{"formula": "BaRuO3", "sg": "Pnma", "case": "(010) surface", "xc": "ML-RPBE", "energy of adsorption of CH₃ (GGA-RPBE) [eV]": 0.50}
{"formula": "AuCaGa₂", "sg": "R3̄m", "case": "(0001) face", "xc": "ML-RPBE", "energy of carbon adsorption with the revised Perdew–Burke–Ernzerhof (RPBE) functional [eV]": 3.26}
{"formula": "IrPdRh₄", "sg": "P4/mmm", "case": "(001) face", "xc": "ML-RPBE", "energy of adsorption of OH (GGA-RPBE) [eV]": 0.51}
{"formula": "Au₄Sc₂Zn₅", "sg": "Fmmm", "case": "(111) face", "xc": "ML-RPBE", "energy of hydrogen adsorption with the revised Perdew–Burke–Ernzerhof (RPBE) functional [eV]": -0.19}